According to ML-r2SCAN+rVV10, the BaS(100)/SrTiO3(100) interface (remark: this method failed a lab check) has a work per unit area to separate the interface into two free surfaces of 0.82 J/m2.

At the ML-r2SCAN+rVV10 level, P3121 GaAsO4(0001) on P4mm BaTiO3(100) (remark: this method failed a lab check) shows a work per unit area to separate the interface into two free surfaces of 1.57 J/m2.

According to ML-r2SCAN+rVV10, the SrTiO3(110)/GeS(100) interface (remark: this method failed a lab check) has a work per unit area to separate the interface into two free surfaces of 0.44 J/m2.

According to ML-r2SCAN+rVV10, the NiSb(0001)/Rh2O3(100) interface (remark: this method failed a lab check) has a work per unit area to separate the interface into two free surfaces of 3.02 J/m2.

According to ML-r2SCAN+rVV10, the RuAl(110)/Rb2SnCl6(111) interface (remark: this method failed a lab check) has a work per unit area to separate the interface into two free surfaces of 0.85 J/m2.

At the ML-r2SCAN+rVV10 level, P-3m1 La2O2Se(01-11) on I4/mmm Sr4As2O(001) (remark: this method failed a lab check) shows a work per unit area to separate the interface into two free surfaces of 0.70 J/m2.

At the ML-r2SCAN+rVV10 level, the Li3Sb(110)/Lu2Si2O7(110) interface (remark: this method failed a lab check) shows a work per unit area to separate the interface into two free surfaces of 0.95 J/m2.

At the ML-r2SCAN+rVV10 level, the SrBi2O4(100)/MgF2(100) interface (remark: this method failed a lab check) shows a work per unit area to separate the interface into two free surfaces of 0.25 J/m2.

At the ML-r2SCAN+rVV10 level, P63/mmc C(0001) on I4/mmm TiAl3(112) (remark: this method failed a lab check) shows a work per unit area to separate the interface into two free surfaces of 0.37 J/m2.

According to ML-r2SCAN+rVV10, the YPt3(110)/NiSi2(111) interface (remark: this method failed a lab check) has a work per unit area to separate the interface into two free surfaces of 4.06 J/m2.

At the ML-r2SCAN+rVV10 level, the Nb2O5(100)/B(11-20) interface (remark: this method failed a lab check) shows a work per unit area to separate the interface into two free surfaces of 2.40 J/m2.

According to ML-r2SCAN+rVV10, the LaS(100)/NaCl(100) interface (remark: this method failed a lab check) has a work per unit area to separate the interface into two free surfaces of 0.39 J/m2.